# Predictions of a model fitted to DFT for materials that may not exist (not simulated directly)

Calculations on CaRhTi11 (C2/m) with ML-DFT-r2SCAN yield a θ_D of 386 K.
With ML-r2SCAN+rVV10, we obtain for Li8SnSb4 (Fd-3m) (at 300 K) an ω at 90% κ_ph accumulation of 69.2 cm^-1.
Calculations on Na8GeSb4 (Fd-3m) with ML-r2SCAN and r2SCAN+rVV10 yield an ionic contribution to the dielectric constant of 3.87.
Calculations on TeMoO5 (Pcca) (evaluated at temperature T = 300 K) with ML-r2SCAN+U yield a median group velocity v_g of the heat carriers of 2.07 km s⁻¹.
Calculations on NaTlCO3 (C2/c) with ML-DFT-r2SCAN yield an energy distance from the lowest conduction band to the next of 0.37 eV.
Calculations on Sr2CdAsP (Cmc21) with ML-r2SCAN+rVV10 yield a minimum lattice thermal conductivity κ_min of 0.564 W/m·K.
With ML-r2SCAN + SOC, we obtain for CaHgTi2O6 (Ama2) an energy separation of the spin-split conduction bands of 0.0 meV.
With ML-DFT-r2SCAN, we obtain for Y4Mg3Zn3AsPd9 (P4mm) a max. plasma freq. of 4.24 eV.